two-layer Hf5Ga2Te4 slab by ML-r²SCAN+rVV10 (remark: this method failed a lab check) -> work of separation W_sep 0.389 J/m2
two-layer CrS3 slab by ML-r²SCAN+rVV10 (remark: this method failed a lab check) -> work of separation W_sep 0.326 J/m2
two-layer NaNbCl6 slab by ML-r²SCAN+rVV10 (remark: this method failed a lab check) -> work of separation W_sep 0.219 J/m2
two-layer FeCl2 slab by ML-r²SCAN+rVV10 (remark: this method failed a lab check) -> work of separation W_sep 0.207 J/m2